Estimated by a model fitted to DFT

When tetragonal MoSi₂(101) covered by B2 LiTl(110) is calculated with ML-r²SCAN+rVV10, the work of separation (WoS) is 1.71 J/m^2. When hexagonal AlN(101̄0) covered by 2H delafossite AgAlO₂(112̄0) is calculated with ML-r²SCAN+rVV10, the work of separation (WoS) is 2.45 J/m^2. When orthorhombic Zn₂SnO₄(101) [spinel (111)] covered by hexagonal Mo₂GaC(0001) is calculated with ML-r²SCAN+rVV10 (remark: this method failed a lab check: work of separation), the work of separation (WoS) is 2.86 J/m^2. When ε-GaSe(0001) covered by cubic ZnS(100) is calculated with ML-r²SCAN+rVV10, the work of separation (WoS) is 0.24 J/m^2. We ran ML-r²SCAN+rVV10 on tetragonal BaTe₂(112) covered by monoclinic HfO₂(101̄) and found that its work of separation (WoS) is 1.05 J/m^2. We ran ML-r²SCAN+rVV10 on Ir(111) on CoSi2(111) (fluorite structure) (remark: this method has passed no lab check, and failed one on pairs that react) and found that its interfacial cleavage energy is 4.43 J/m^2. We ran ML-r²SCAN+rVV10 on orthorhombic K₂Se₃(110) covered by face-centered cubic Pt(100) (remark: this method failed a lab check: work of separation) and found that its work of separation (WoS) is 1.81 J/m^2. We ran ML-r²SCAN+rVV10 on rhombohedral Ba₂PCl(0001) covered by trigonal SiO₂(101̄0) and found that its work of separation (WoS) is 1.5 J/m^2. We ran ML-r²SCAN+rVV10 on Pm-3m MgPd(100) on F-43m ZnTe(100) (remark: this method failed a lab check: work of separation) and found that its work of separation (WoS) is 1.47 J/m^2. When trigonal La₂O₃(011̄1) covered by cubic ThO₂(111) is calculated with ML-r²SCAN+rVV10, the work of separation (WoS) is 1.49 J/m^2. We ran ML-r²SCAN+rVV10 on cubic GaAs(100) covered by tetragonal TiGa₃(001) (remark: this method failed a lab check: work of separation) and found that its work of separation (WoS) is 1.79 J/m^2. When zircon-type TaBO₄(110) covered by orthorhombic Cr₃C₂(101) is calculated with ML-r²SCAN+rVV10 (remark: this method failed a lab check: work of separation), the work of separation (WoS) is 1.79 J/m^2.